Neither calculated nor measured, every value below is a machine-learned model's estimate of what the named method would find. Some random noise has been added.

The E$_{bind}$ (positive if bound) for neutral pair from neutral constituents that surrogate HSE06 assigns to Ag on Si's site next to Zr on Si's site in diamond cubic Si (Fd-3m) is about 1.6 eV.
For the oxygen interstitial held at a vacancy decorated with three Mg on adjacent substitutional sites in diamond-cubic Ge (remark: all defects neutral), the incremental interstitial binding energy at the surrogate HSE06 level of theory is about 4.2 eV.
The stepwise interstitial binding energy that surrogate HSE06 assigns to the complex formed when a single chromium interstitial joins the SnV complex in diamond cubic elemental silicon (remark: all defects neutral) is 2.73 eV.
Here the capture energy (drop in energy on adding one neutral interstitial to the neutral cluster) for one nickel atom in an interstitial position held at a dopant-vacancy complex of composition Se2V in diamond cubic Si (Fd-3m) is given by surrogate HSE06 as 2.4 eV.
Turning to interstitial Hf next to interstitial Pt in zinc-blende SiGe (F-43m, an ordered alloy), the surrogate HSE06 association energy for neutral defects (> 0 is attractive) amounts to about 1.3 eV.
At the surrogate HSE06 level, the binding energy of the added interstitial for scandium at an interstitial site trapped by a complex of one vacancy and four Sn on adjoining lattice sites in elemental silicon (remark: all defects neutral) is about 1.3 eV.
Checked the surrogate HSE06 pair binding energy for neutral defects (positive if bound) for P on Si's site next to interstitial Na in zinc-blende SiGe (F-43m, an ordered alloy) and got 0.8 eV.
Using surrogate HSE06, we find that the sequential binding energy (energy with which the preformed neutral cluster holds one further neutral interstitial) for the defect in Si made by adding an extra zinc atom between lattice sites to a vacancy with two Bi on neighbouring lattice sites is about 3.49 eV.
The surrogate HSE06 prediction for the pair binding energy for neutral defects (positive = bound) of a B_Si-Cl_Si pair in silicon (Si) is 1.3 eV.
Our surrogate HSE06 estimate of the E_b for neutral pair from neutral constituents (positive if bound) for the (Zr_i + Au_Ge) complex in zinc blende Si0.5Ge0.5 (ordered alloy) is about 1.96 eV.
According to surrogate HSE06, the binding energy Eb (neutral defects, energy released on pairing) for Ge on Si's site next to Re on Si's site in diamond cubic Si (Fd-3m) equals about 0.0 eV.
Using surrogate HSE06, we find that the binding energy (positive if they attract) (between neutral defects) for the Cr_i–W_Si pair in zinc-blende SiGe (ordered alloy) is 2.0 eV.
We report the surrogate HSE06 binding energy (positive if they attract) (between neutral defects) for C on Ge's site next to Sr on Ge's site in diamond-cubic Ge (Fd-3m) as 1.30 eV.
With exchange and correlation described by surrogate HSE06, the E_bind for neutral pair from neutral constituents (energy cost of separating the pair) for Cd on Si's site next to interstitial vanadium in diamond cubic Si (Fd-3m) is about 2.50 eV.
